Sc$_{3}$InO$_{6}$ [R-3]; ML-HSE06; estimated band gap 5.78 eV
whewellite (CaC$_{2}$O$_{4}$·H$_{2}$O); ML-GW (G0W0@r2SCAN); estimated band gap 7.25 eV
Sr$_{10}$O(AsO$_{4}$)$_{6}$ [P-6]; ML-HSE06; estimated band gap 3.63 eV
Ga$_{11}$AlO$_{18}$ [Cm]; ML-HSE06; estimated band gap 4.18 eV
CeAc$_{4}$N$_{5}$ [P6$_{3}$mc]; ML-HSE06; estimated band gap 0.36 eV
LuInO$_{3}$ [P6$_{3}$cm]; ML-G0W0 with spin-orbit coupling; estimated band gap 3.77 eV
Ag$_{2}$Al$_{2}$SSe$_{3}$ [P1]; an ML model of an optimally tuned hybrid with spin-orbit coupling; estimated band gap 3.08 eV
Rb$_{2}$PbBr$_{6}$ [Fm-3m]; ML-HSE06; estimated band gap 1.05 eV
Ca2TeSe [P21/m]; ML-HSE06; estimated band gap 2.29 eV
Rb$_{2}$Ce$_{2}$PuTlBr$_{12}$ [P-1]; ML-HSE06; estimated band gap 3.48 eV
Pd$_{4}$IrCu$_{4}$Zn [R3m]; ML-HSE06+D3; estimated band gap 0.00 eV
Ni$_{2}$CrS$_{4}$ [Cm]; ML-HSE06; estimated band gap 0.00 eV